Estimates, from a fitted model

For each compound: ML-estimated Poisson's ratio; ML-estimated enthalpy of formation [eV/atom]
TiC0.372N0.558: 0.20 -1.52
BaFe2As0.95P1.05: 0.23 -0.77
Ce6N9Sm: 0.29 -1.66
Al8Fe3GaMn: 0.23 -0.28
CsGdO2: 0.28 -2.91
P2N: 0.21 -0.04
Y0.92Ca0.08CrO3: 0.27 -3.20
AsF3 (space group Cmc21): 0.26 -2.17
Tb2Sc4Ga3C3: 0.22 -0.71
InGa2As3: 0.26 -0.37
Mn3Se2S8: 0.26 -0.53
Ru0.03Ti2.97SiC2: 0.20 -0.91
Ca8Al4Cu3N5: 0.23 -0.75
Zn2Cd3In2Si5O18: 0.33 -2.42
SrSnS2O: 0.27 -1.72
AgIr: 0.33 0.28
V2N: 0.28 -0.95
orthorhombic Ca5Au2O8 (space group F222): 0.29 -2.33
NaLaI4: 0.30 -1.62
Cs3Zr2Co2F15: 0.28 -3.32
cubic CrCoCu (space group Fm-3m): 0.30 0.09
TiZr4CSb4: 0.26 -0.88
Ir3C2: 0.34 0.15
YFe11.1Mo0.9: 0.27 -0.02
Ga0.11Cu2Ge0.89Se3: 0.27 -0.32
K3TlCl4: 0.29 -1.93
TcTiV: 0.35 -0.33
Al0.8Bi0.0632Co6.2568W0.88: 0.29 -0.09
Ru0.3Os0.7Nb0.98: 0.34 -0.20
cubic La3NbS7 (space group Fm-3m): 0.27 -2.03
Sr3Pr2O6: 0.28 -3.33
Fe3Cr6Ga8: 0.26 -0.13